Output of a DFT surrogate.

1. interface between Bi(0001) and wurtzite-type AlN(10−10): ML-r2SCAN+rVV10 (remark: this method failed a lab check) interface separation energy 0.59 J/m2
2. interface between Au(111) and rock salt-type ZrC(001): ML-r2SCAN+rVV10 (remark: this method failed a lab check) interface separation energy 2.03 J/m2
3. interface between Rh(111) and orthorhombic perovskite-type LaScO3(010): ML-r2SCAN+rVV10 (remark: this method failed a lab check) interface separation energy 1.52 J/m2
4. interface between Ag(001) and aluminium diboride-type YB2(10−11): ML-r2SCAN+rVV10 (remark: this method failed a lab check) interface separation energy 2.09 J/m2
5. interface between Hf(0001) and MnP-type NiSi(210): ML-r2SCAN+rVV10 (remark: this method failed a lab check) interface separation energy 4.06 J/m2
6. Sr(111) on AlF3(11−20) (rhombohedral trifluoride structure): ML-r2SCAN+rVV10 (remark: this method failed a lab check) interface separation energy 0.99 J/m2
7. K(110) on LiTaO3(10−10) (lithium niobate structure): ML-r2SCAN+rVV10 (remark: this method failed a lab check) interface separation energy 0.63 J/m2
8. interface between Pt3Sn(111) and HfO2(210) (polar orthorhombic hafnia type): ML-r2SCAN+rVV10 (remark: this method failed a lab check) interface separation energy 1.35 J/m2
9. interface between CuPd(110) and Ti-terminated 211 MAX-type Ti2GaC(0001): ML-r2SCAN+rVV10 (remark: this method failed a lab check) interface separation energy 4.88 J/m2
10. interface between Ru(0001) and molybdenum disilicide-type WSi2(101): ML-r2SCAN+rVV10 (remark: this method failed a lab check) interface separation energy 4.66 J/m2
11. interface between Zn(0001) and ruthenium diboride-type OsB2(110): ML-r2SCAN+rVV10 (remark: this method failed a lab check) interface separation energy 1.97 J/m2
12. interface between NiAl(110) and Ca-terminated orthorhombic perovskite-type CaTiO3(010): ML-r2SCAN+rVV10 (remark: this method failed a lab check) interface separation energy 1.15 J/m2